Surrogate-model predictions

formula	case	functional	remark	(3+/4+) charge transition level above the VBM [eV]
monoclinic hafnia	pair made of a cobalt interstitial defect and a substitutional phosphorus impurity at the hafnium site	ML-predicted DFT-HSE06	shallow levels aren't counted	1.31